These calculated values have been blurred a little, so none is exact

Compound, Symmetry, Case, Method, Remark, Result
wurtzite AlN, -, Ti_Al-Zn_Al complex, approximate HSE06, -, binding energy for E_F pinned at mid-gap 0.49 eV
diamond cubic Si, -, H_i interstitial beside a vacant Si site, approximate HSE06, -, complex binding energy for total charge +1 1.77 eV
CaF2, Fm-3m, Na_Ca-V_Ca complex, approximate HSE06, the host may rearrange around Na_Ca–v_Ca(0); the host may rearrange around v_Ca(0), binding energy (positive if they attract) (between neutral defects) 0.79 eV
zinc-blende SiGe, -, "complex of B at a site normally held by Si and an interstitial O atom at nearest-neighbour separation, an ordered alloy", approximate HSE06, B_Si(-1) can rearrange into a lower defect, complex binding energy with E_F at mid-gap 0.26 eV
hafnon (HfSiO4), -, La on the Hf sublattice and F on the O sublattice on neighbouring sites, approximate HSE06, the host may rearrange around F_O–La_Hf(-2); the host may rearrange around F_O(-1), binding energy evaluated at the conduction band's bottom -0.06 eV
rhombohedral LaAlO3, R-3c, Hf on Al's site next to Sr on La's site, approximate HSE06, -, association energy for Hf_Al(+1) + Sr_La(-1) → Hf_Al–Sr_La(0) 0.21 eV
InGaZnO4, P2/m, "one Si atom in place of a host Ga atom adjacent to the N_O substitutional defect, an ordered alloy", approximate HSE06, -, binding energy for all-neutral constituents 1.96 eV
4H-SiC, -, Sc on Si's site next to a vacancy of Si, approximate HSE06, Sc_Si–v_Si(-3) can rearrange into a lower defect; Sc_Si–v_Si can rearrange into a lower defect; v_Si can rearrange into a lower defect, binding energy (attraction positive) for Sc_Si(-1) + v_Si(-2) → Sc_Si–v_Si(-3) -0.41 eV
bulk hexagonal BN, -, nearest-neighbor pair of O at a N site and a C atom occupying a B site, approximate HSE06, -, binding energy (positive if they attract) (Fermi level at the valence band's top) -2.89 eV
wurtzite ZnO, P63mc, complex of Ag on the Zn sublattice and N on the O sublattice at nearest-neighbour separation, approximate HSE06, -, reaction energy gain for Ag_Zn(0) + N_O(0) → Ag_Zn–N_O(0) 1.04 eV
monoclinic HfO2, -, Ca on Hf's site next to a vacancy of O, approximate HSE06, the host may rearrange around Ca_Hf–v_O(+2); a lower state of Ca_Hf–v_O(+2) may be missing; the host may rearrange around Ca_Hf(0), binding energy (positive if they attract) (Ca_Hf(0) + v_O(+2) → Ca_Hf–v_O(+2)) 0.93 eV
hexagonal La2O3, -, H_i interstitial next to an O interstitial, approximate HSE06, -, pair binding energy for a Fermi level at mid-gap 0.97 eV
β-Ga2O3, -, Zr at a Ga site beside S replacing an O atom, approximate HSE06, S_O–Zr_Ga(+5) may not be converged; the host may rearrange around S_O–Zr_Ga(+5); S_O(+4) may not be converged; the host may rearrange around S_O(+4), binding energy (positive if they attract) (Fermi level at the host's own trapped hole's level) -1.43 eV
diamond (C), -, substitutional As on the C site and P occupying one C site side by side, approximate HSE06, As_C–P_C(0) has rearranged away from the named sites; the host may rearrange around As_C–P_C(0), binding energy (positive if they attract) (As_C(0) + P_C(0) → As_C–P_C(0)) 1.27 eV
diamond-cubic Ge, Fd-3m, B at a Ge site paired with a Ge vacancy, approximate HSE06, -, fixed-charge binding energy (q = 0) 0.28 eV
hexagonal GaN, -, complex of calcium replacing a gallium atom and manganese substituting for gallium, approximate HSE06, -, neutral complex dissociation energy 1.74 eV
bulk 2H-WS2, -, C on S's site next to C on S's site, approximate HSE06, -, neutral-state association energy 0.74 eV
alpha-Al2O3, -, F on O's site next to Zr on Al's site, approximate HSE06, -, fixed-charge binding energy (q = +1) 0.14 eV
bulk 2H-WSe2, -, nearest-neighbor pair of the Se vacancy and Cl replacing a Se atom, approximate HSE06, -, "complex binding energy, Cl_Se(+1) + v_Se(-1) → Cl_Se–v_Se(0) 1.08 eV"
zinc-blende InP, -, single Zn atom replacing In as a nearest neighbour of O substituting for P, approximate HSE06, -, binding energy (positive if they attract) (O_P(+1) + Zn_In(-1) → O_P–Zn_In(0)) 0.55 eV
quartz (SiO2), P3221, "C at an O site next to an extra, interstitial Cu atom", approximate HSE06, C_O–Cu_i(+3) may not be converged; the host may rearrange around C_O–Cu_i(+3), pair binding energy (C_O(+2) + Cu_i(+1) → C_O–Cu_i(+3)) -1.86 eV
monoclinic ZrO2, P21/c, nearest-neighbor pair of substitutional Al on the Zr sublattice and Al in place of one Zr atom, approximate HSE06, -, binding energy for all-neutral constituents 1.62 eV
bixbyite In2O3, Ia-3, nearest-neighbor pair of nitrogen replacing an oxygen atom and a Mo_In substitution, approximate HSE06, -, binding energy (positive if they attract) (Mo_In(+2) + N_O(-1) → Mo_In–N_O(+1)) 1.56 eV
molybdenite (MoS2), P63/mmc, Se_S-V_Mo complex, approximate HSE06, -, binding energy (positive if they attract) (Se_S(0) + v_Mo(0) → Se_S–v_Mo(0)) 0.11 eV